Rb2Mo3O10 (space group C2/c) by ML-r2SCAN -> real part of the refractive index 1.74
yttrium sodium bismuth sulfide (Y4NaBiS8) (space group R3m, #160) by ML-r2SCAN and r2SCAN+rVV10 -> real part of the refractive index 2.33
ordered MgBr0.25Cl1.75 (space group Pbam, #55) by ML-r2SCAN and r2SCAN+rVV10 -> real part of the refractive index 1.69
YPO4 (space group P6_222, #180) by ML-HSE06 -> real part of the refractive index 1.625
niobium molybdenum oxide (Nb12MoO33) (space group C2, #5) by ML-r2SCAN -> real part of the refractive index 2.26
YO2 (space group Pnma) by ML-HSE06 -> real part of the refractive index 1.95
BaFe2O4 (space group P-31m) by ML-r2SCANh, of the electrons alone, at long wavelengths -> real part of the refractive index 1.99
K8Zn9Cr3Cl8F24 (space group Pnma, #62) by ML-HSE06 -> real part of the refractive index 1.547
ordered Mn2Si1.5Ge1.5O8 (space group P3m1, #156) by ML-HSE06, on the structure from r2SCAN+U, of the electrons alone, at long wavelengths -> real part of the refractive index 1.79
AsO2 (space group Pnma, #62) by ML-HSE06 -> real part of the refractive index 1.82
calcium yttrium potassium sulfide (Ca2YKS4) (space group P2/m, #10) by ML-HSE06 -> real part of the refractive index 2.09
aluminum oxide (Al8O21) (space group P-1, #2) by ML-HSE06 -> real part of the refractive index 1.645
Cs2MgCr3Te3Se8 (space group Cm, #8) by ML-HSE06 -> real part of the refractive index 2.76
NaCaMn3Si5O14(OH) (space group P-1, #2) by ML-r2SCAN+U and HSE06 -> real part of the refractive index 1.653
CaPdSeO6 (space group P312) by ML-HSE06 -> real part of the refractive index 2.13
calcium manganese gallium selenide (CaMnGa2Se6) (space group P4_2mc, #105) by ML-HSE06 -> real part of the refractive index 2.98